Task: estimate the ML-r²SCAN+rVV10 result for Ti2VAg6Te10 (Cmmm).
Answer: modulus of rigidity (G) 13 GPa

Task: estimate the ML-r2SCAN result for WZn2Ir (P4/mmm).
Answer: modulus of rigidity (G) 97 GPa

Q: What does ML-r2SCAN give for Pb6BCl14 (Cmce)?
A: The modulus of rigidity (G) is 9 GPa.

Q: What does ML-r²SCAN+rVV10 give for Ca3MgU2N6 (C2/m)?
A: The modulus of rigidity (G) is 86 GPa.

Q: What does ML-r²SCAN+U give for Y4PbMn3O12 (P-1)?
A: The modulus of rigidity (G) is 69 GPa.

Task: estimate the ML-PBEsol result for Ti6ZnC (R-3).
Answer: modulus of rigidity (G) 54 GPa

Q: What does ML-r2SCAN give for BaMg4As12 (P4/mmm)?
A: The modulus of rigidity (G) is 21 GPa.

Q: What does ML-r2SCAN give for PrPdIn2 (Cmcm)?
A: The modulus of rigidity (G) is 32 GPa.